Machine-learning estimates, not calculations

m-HfO₂, Lu_Hf–As_O pair
functional: ML-predicted HSE06
binding energy Eb (As_O••• + Lu_Hf′ ⇌ (As_O–Lu_Hf)••, positive if bound): 1.07 eV

CaF2 (space group Fm-3m), Zr migration by the vacancy mechanism, fluorite-type, on Ca's site, paired with a vacancy of Ca, charge 0
functional: ML-predicted HSE06
migration barrier: 2.81 eV

diamond-cubic Ge (space group Fd-3m), Pd_Ge–Bi_Ge pair
functional: estimated HSE06
binding energy Eb (Bi_Ge• + Pd_Ge′′ ⇌ (Bi_Ge–Pd_Ge)′, positive if bound): 0.77 eV

β-Ga2O3 (space group C2/m), Sb on Ga's site next to interstitial F
functional: ML-predicted HSE06
binding energy Eb (neutral pair from neutral constituents, positive if bound): 2.66 eV

monoclinic ZrO₂, Mnᵢ–Ga_Zr pair
functional: ML-predicted HSE06
binding energy Eb (neutral pair from neutral constituents, positive if bound): 3.71 eV

4H-SiC, N_C–Cl_C pair
functional: ML-HSE06
binding energy Eb (neutral pair from neutral constituents, positive if bound): 1.12 eV

beta-Si3N4 (space group P63/m), Ga on Si's site next to Nb on Si's site
functional: ML-estimated HSE06
binding energy Eb (EF at the VBM, positive if bound): 0.17 eV

wurtzite AlN (space group P6₃mc), Sn_Al–Fe_Al pair
functional: ML-HSE06
binding energy Eb (neutral pair from neutral constituents, positive if bound): 1.95 eV

α-Al₂O₃ (space group R-3c), S_O–Be_Al pair
functional: ML-predicted HSE06
remark: shallow levels aren't counted
ε(5+/3+) − Ev: 0.41 eV

WC-type TaN, vacancy-mediated selenium diffusion on the nitrogen sublattice
functional: ML-predicted r2SCAN
migration barrier: 5.21 eV

zinc-blende GaAs (space group F-43m), Si on Ga's site next to interstitial Na
functional: estimated HSE06
binding energy Eb (neutral pair from neutral constituents, positive if bound): -0.09 eV

tetragonal SnO, platinum hopping between interstitial positions, neutral charge state
functional: estimated HSE06
migration barrier: 0.94 eV

rutile TiO2 (space group P42/mnm), As on Ti's site next to Hf on Ti's site
functional: ML-HSE06
remark: shallow levels aren't counted
ε(+/-) − Ev: 2.76 eV

alpha-quartz SiO₂, Naᵢ–As_O pair
functional: ML-estimated HSE06
remark: shallow levels aren't counted
ε(3+/2+) − Ev: 0.61 eV

diamond cubic Si (space group Fd-3m), pair made of a substitutional vanadium impurity and a substitutional cobalt impurity
functional: ML-estimated HSE06
binding energy Eb (Co_Si′ + vanadium_Si× ⇌ (Co_Si–vanadium_Si)′, positive if bound): 0.8 eV

rutile GeO₂, vanadium hopping between interstitial positions, 2+ charge state
functional: ML-HSE06
migration barrier: 1.17 eV

zincblende GaP, Zn_Ga–C_Ga pair
functional: estimated HSE06
binding energy Eb (C_Ga• + Zn_Ga′ ⇌ (C_Ga–Zn_Ga)×, positive if bound): 0.49 eV

cubic Y2O3 (space group Ia-3), Sc on Y's site next to interstitial Cu
functional: ML-predicted HSE06
remark: shallow levels aren't counted
ε(2+/+) − Ev: 2.22 eV

monoclinic ZrHfO₄ (space group Pc), N_O–I_O pair, an ordered alloy
functional: ML-predicted HSE06
binding energy Eb (I_O• + N_O••• ⇌ (I_O–N_O)••••, positive if bound): 0.49 eV

wurtzite GaN, Nᵢ–Liᵢ pair
functional: ML-HSE06
remark: shallow levels aren't counted
ε(2+/+) − Ev: 1.11 eV

zincblende InP (space group F-43m), Clᵢ–Clᵢ pair
functional: ML-estimated HSE06
binding energy Eb (neutral pair from neutral constituents, positive if bound): 1.21 eV

diamond (C), Beᵢ–Be_C pair
functional: ML-predicted HSE06
remark: shallow levels aren't counted
ε(0/-) − Ev: 2.25 eV

wurtzite ZnO, Zn_O–Al_Zn pair
functional: estimated HSE06
remark: shallow levels aren't counted
ε(5+/3+) − Ev: 0.63 eV

2H-WSe₂ (space group P6₃/mmc), Fᵢ–Mo_W pair
functional: ML-predicted HSE06
binding energy Eb (Mo_W× + Fᵢ′ ⇌ (Mo_W–Fᵢ)′, positive if bound): -0.08 eV